Within ML-DFT (r2SCAN), AsOScSr (#147) is found to have a formation energy of -2.35 eV/atom.